# ML estimates for possibly hypothetical materials (not simulated directly)

With ML-r²SCAN with hybrid band edges, we obtain for amorphous Hf0.8Si0.2O1.45N0.36 on 4H-SiC (remark: a learned potential made the glass; this method failed a lab check) a conduction band offset (insulator relative to the semiconductor) of 0.77 eV.
Calculations on the 1L-ZrS₃/Cu(110) interface with ML-r²SCAN+rVV10 with HSE06 band edges (remark: this method failed a lab check) yield a barrier height ΦBn of 0.22 eV.
Calculations on the (001) surface of Li2CdSnTe4 (I-42m) with ML-r²SCAN+rVV10 yield an ionization potential of 4.86 eV.
With ML-r²SCAN with hybrid band edges, we obtain for amorphous Al0.9Zr0.1O1.55 on GaN (remark: a learned potential made the glass; this method failed a lab check) a conduction band offset (insulator relative to the semiconductor) of 2.57 eV.
With ML-r²SCAN with HSE06's shift, we obtain for amorphous As5Ga80Te15 (remark: a learned potential made the glass; this method failed a lab check) an estimated band gap energy by the Tauc method of 0.76 eV.
Calculations on crystalline Ga3Sn on amorphous SiO2 with ML-DFT (r2SCAN) (remark: a learned potential made the glass; this method failed a lab check) yield an eWF of 4.21 eV.
Calculations on a hexagonal YSi₂(101̄0)/AlGaAs₂(112) [zincblende (110)] stack with ML-r²SCAN+rVV10 (remark: this method failed a lab check) yield a work of separation of 0.91 J/m^2.
With ML-DFT (r2SCAN), we obtain for a neutral oxygen-site vacancy in Cu1 O4 P1 Pd2 (P1) (oxygen-rich environment) a ΔEf of 2.94 eV.
Calculations on LuPO₄(110) contacted by LuIr₂(111) with ML-r²SCAN+rVV10 with HSE06 band edges (remark: this method failed a lab check) yield a barrier height ΦBn of 3.04 eV.
Calculations on the Ge/Si₀.₈₁₂₅Ge₀.₁₈₇₅ heterojunction on a (001) Si substrate with ML-HSE06 with spin–orbit coupling (remark: this method failed a lab check) yield a valence-band offset (first layer minus the second layer) of 0.87 eV.
Calculations on a dilute Os solute in Hf (P6/mmm) with ML-DFT (r2SCAN) yield a solution energy relative to the elemental solute of 0.46 eV.
Calculations on ordered Al₀.₈Ga₀.₂As₀.₆P₀.₄ (C2) with ML-GW (G0W0@r²SCAN) yield an estimated band gap of 2.48 eV.